Rough figures, taken from calculations and perturbed at random.

Q: What is the approximate r2SCAN+rVV10 with HSE06 band edges valence band step from PbO to Mo0.25W0.75Te2 for monolayer PbO stacked on monolayer Mo0.25W0.75Te2 (remark: this method failed a lab check: barrier for holes)? A: about 0.63 eV.
Approximate r2SCAN+rVV10 with HSE06 band edges puts the valence band step from CdCl2 to PtTeSe for monolayer CdCl2 stacked on monolayer PtTeSe (remark: this method failed a lab check: barrier for holes) at about 3.3 eV.
As for monolayer WTeSe stacked on monolayer PdSe2 (remark: this method failed a lab check: barrier for holes), the valence band step from WTeSe to PdSe2 with approximate r2SCAN+rVV10 with HSE06 band edges comes out at -0.9 eV.
Q: What is the approximate r2SCAN+rVV10 with HSE06 band edges valence band step from WSTe to Mo0.25W0.75Se2 for monolayer WSTe stacked on monolayer Mo0.25W0.75Se2 (remark: this method failed a lab check: barrier for holes)? A: about -0.99 eV.
For GeH on Mo0.75W0.25Te2 (remark: this method failed a lab check: barrier for holes), the approximate r2SCAN+rVV10 with HSE06 band edges valence band step from GeH to Mo0.75W0.25Te2 is about 0.0 eV.
The approximate r2SCAN+rVV10 with HSE06 band edges number for the valence band step from In2Se3-tet to SiH of monolayer In2Se3-tet stacked on monolayer SiH (remark: this method failed a lab check: barrier for holes) is about 0.55 eV.
